Machine-learning estimates, not calculations

Fm-3m YH₂(111) grown on Fm-3m ZrN(100) by ML-r2SCAN+rVV10 -> work of separation (WoS) 1.73 J/m2
Fm-3m TaN(100) grown on R3m KBrO₃(11-20) by ML-r2SCAN+rVV10 (remark: this method failed a lab check: work of separation) -> work of separation (WoS) 3.92 J/m2
Pnma NiGe(011) grown on P6₃/mmc AuSn(10-10) by ML-r2SCAN+rVV10 -> work of separation (WoS) 1.6 J/m2
F-43m Li₂AgSb(100) grown on Pm-3m BaSnO₃(100) by ML-r2SCAN+rVV10 -> work of separation (WoS) 1.88 J/m2
Pm-3m LaPd₃(110) grown on P2₁/c Co₂Al₉(001) by ML-r2SCAN+rVV10 -> work of separation (WoS) 3.64 J/m2
I-42d CdSnAs₂(110) grown on R-3m B(11-20) by ML-r2SCAN+rVV10 -> work of separation (WoS) 1.55 J/m2
Pbam Ru₅Si₃(010) grown on P6₃/mmc AuSn(10-11) by ML-r2SCAN+rVV10 -> work of separation (WoS) 2.73 J/m2
Pnma Nb₂C(100) grown on Cmc2₁ Rb₂S₃(110) by ML-r2SCAN+rVV10 (remark: this method failed a lab check: work of separation) -> work of separation (WoS) 1.68 J/m2
Fm-3m Au(111) grown on Fm-3m SnTe(111) by ML-r2SCAN+rVV10 (remark: this method failed a lab check: work of separation) -> work of separation (WoS) 0.91 J/m2
Ibam Ba₂ZnAs₂(110) grown on P-3m1 ZrSe₂(0001) by ML-r2SCAN+rVV10 -> work of separation (WoS) 0.62 J/m2
Pm-3m RuAl(110) grown on Fm-3m HfN(100) by ML-r2SCAN+rVV10 -> work of separation (WoS) 3.18 J/m2
Pnnm CuSe₂(001) grown on I4/m CsAgO(100) by ML-r2SCAN+rVV10 (remark: this method failed a lab check: work of separation) -> work of separation (WoS) 0.53 J/m2
P63/mmc Ru(0001) on Fm-3m HgF2(100) by ML-r2SCAN+rVV10 (remark: this method failed a lab check: work of separation) -> work of separation (WoS) 2.2 J/m2
P4₂/mnm TaO₂(100) grown on Pnma Ir₃Si₄(100) by ML-r2SCAN+rVV10 -> work of separation (WoS) 1.62 J/m2
P6₃/mmc Cd(0001) grown on R-3m GaGeTe(0001) by ML-r2SCAN+rVV10 (remark: this method failed a lab check: work of separation) -> work of separation (WoS) 0.35 J/m2
Cmcm ZrSi(010) grown on Fm-3m Al(111) by ML-r2SCAN+rVV10 -> work of separation (WoS) 2.14 J/m2
Fm-3m Cu(111) grown on P6₃/mcm Y₅Si₃(0001) by ML-r2SCAN+rVV10 -> work of separation (WoS) 2.51 J/m2
Fd-3m ZrW₂(110) grown on I4/mmm TiH₂(101) by ML-r2SCAN+rVV10 -> work of separation (WoS) 3.18 J/m2
Fddd Ag₂SO₄(001) grown on Cmcm InI(010) by ML-r2SCAN+rVV10 -> work of separation (WoS) 0.48 J/m2
Pm-3m BaMoO3(110) on Pm-3m AuZn(111) by ML-r2SCAN+rVV10 -> work of separation (WoS) 1.22 J/m2
Pm-3n Mo₃Ga(111) grown on P6₃/mmc GaS(0001) by ML-r2SCAN+rVV10 (remark: this method failed a lab check: work of separation) -> work of separation (WoS) 1.24 J/m2
Pm-3m LaZn(100) grown on R-3m RbHoS₂(11-20) by ML-r2SCAN+rVV10 (remark: this method failed a lab check: work of separation) -> work of separation (WoS) 1.24 J/m2
F-43m CdSe(100) grown on R-3m KPrS₂(10-14) by ML-r2SCAN+rVV10 -> work of separation (WoS) 0.64 J/m2
Cmcm YGe(001) grown on P-62m TaN(10-10) by ML-r2SCAN+rVV10 -> work of separation (WoS) 3.77 J/m2
LaOBr(001)–Os(0001) interface by ML-r2SCAN+rVV10 (remark: this method failed a lab check: a work of adhesion's change between two substrates) -> interfacial cleavage energy 0.58 J/m2
I-4 Cu₂ZnGeTe₄(100) grown on P6₃/mmc InGaO₃(11-20) by ML-r2SCAN+rVV10 -> work of separation (WoS) 0.59 J/m2
R-3c GaF₃(01-12) grown on P6₃mc AlN(10-10) by ML-r2SCAN+rVV10 -> work of separation (WoS) 1.65 J/m2
Pm-3m HfRu(110) grown on Pnma CaTiO₃(010) by ML-r2SCAN+rVV10 (remark: this method failed a lab check: work of separation) -> work of separation (WoS) 2.39 J/m2
Cmc2₁ Al₄CO₄(110) grown on P-31m CaSb₂O₆(11-20) by ML-r2SCAN+rVV10 -> work of separation (WoS) 2.47 J/m2
P6/mmm YCo5(11-21) on P-3m1 Ta2C(0001) by ML-r2SCAN+rVV10 -> work of separation (WoS) 4.77 J/m2
P2₁2₁2₁ GeF₂(011) grown on F-43m InAs(110) by ML-r2SCAN+rVV10 -> work of separation (WoS) 0.28 J/m2
V₂C(111)–Tl(0001) interface by ML-r2SCAN+rVV10 (remark: this method has passed no lab check, and failed one on pairs that react) -> interfacial cleavage energy 1.87 J/m2